melt-quenched amorphous B$_{0.68}$Si$_{0.32}$O$_{1.048}$N$_{0.408}$ by ML-r2SCAN with HSE06's shift (remark: a learned potential made the glass; this method failed a lab check) → predicted Tauc gap 5.39 eV
wurtz-stannite Cu$_{2}$MgSiS$_{4}$(010) grown on hexagonal Si$_{3}$N$_{4}$(10$\bar{1}$0), lattice match 2 by ML-r2SCAN+rVV10 (remark: this method failed a lab check) → work of separation 1.14 J/m²
(011) HgAgSeCl surface (Pmma, #51), from the bulk band edges by ML-r2SCAN+rVV10 → ionization energy 6.00 eV
TiSi$_{2}$ on a SiGe(001) substrate by ML-r²SCAN → interface energy 1.52 J/m²
C$_{14}$H$_{21}$NO$_{2}$S (P1, #1) by ML-r²SCAN → static dielectric constant 3.62
sodium beryllium gallium telluride (NaBeGaTe$_{3}$) (P2$_{1}$2$_{1}$2$_{1}$, #19) by ML-r2SCAN+rVV10 → predicted band gap 1.73 eV
CaSc17B36 (R-3m) by ML-r²SCAN → bulk modulus 190 GPa
beryllium vanadium oxide (Be$_{2}$V$_{2}$O$_{7}$) (C2/m, #12), (110) face, from the bulk band edges by ML-r2SCAN+U → ionization energy 8.02 eV
LaNiP (P63/mmc) by ML-HSE06 → predicted band gap 0.00 eV
melt-quenched amorphous Ge$_{33}$Se$_{67}$ (at.%) by ML-HSE06 (remark: a learned potential made the glass) → predicted gap without tail states 2.21 eV
Sr2VWO6 (R-3m) by ML-r2SCAN+U (remark: without LO-TO splitting) → highest zone-center phonon 813 cm⁻¹
C$_{6}$H$_{4}$O$_{2}$N$_{2}$ (P$\bar{1}$, #2) by ML-r2SCAN+rVV10 → hole mass 4.5 m_e
Zr$_{2}$Th$_{3}$Si$_{3}$O$_{16}$ (P$\bar{1}$, #2) by ML-evGW0 → predicted band gap 7.42 eV
melt-quenched amorphous (Al$_{2}$O$_{3}$)$_{0.62}$(B$_{2}$O$_{3}$)$_{0.3}$(P$_{2}$O$_{5}$)$_{0.08}$ by ML-r2SCAN+rVV10 (remark: a learned potential made the glass) → Young's modulus 103 GPa
Cr(110) on La2O3(0001) (A-type sesquioxide structure) by ML-r2SCAN+rVV10 with HSE06 band edges → electron barrier 1.09 eV
V-Rh-In compound VRh$_{6}$In (P4/mmm, #123) by ML-r²SCAN → predicted band gap 0.00 eV